compound & symmetry & system & method & result \\
\hline
AlHgNaTe$_{3}$ & P2$_{1}$/c & temperature: 300 & ML-r2SCAN meta-GGA & average lattice thermal conductivity κ$_{L}$ at 300 K without isotope scattering (Boltzmann transport equation, r2SCAN) 0.34 W/m-K \\
GaSeS & P1 & - & ML-r2SCAN+rVV10 & average lattice thermal conductivity κ$_{L}$ at 300 K without isotope scattering (Boltzmann transport equation, r2SCAN) 5.8 W/m-K \\
Lu$_{3}$TmO$_{4}$F$_{4}$ & R-3m & - & ML-r2SCAN meta-GGA & average lattice thermal conductivity κ$_{L}$ at 300 K without isotope scattering (Boltzmann transport equation, r2SCAN) 4.3 W/m-K \\
MoNiCa$_{2}$O$_{6}$ & Fm-3m & at 300 kelvin & ML-r2SCAN+U & phonon thermal conductivity of the isotopically pure crystal 3.6 W/m-K \\